| Crystal | Symmetry | Functional | Result |
|---|---|---|---|
| Ca1 Nb7 O45 Rh1 Zr14 | No. 5 | ML-r2SCAN+U shifted to the HSE06 gap | 589 nm birefringence 0.100 |
| Mg1 Pd1 Pt2 | No. 25 | ML-r²SCAN | ρλ product along the best axis 7.0 ×10⁻¹⁶ Ω m² |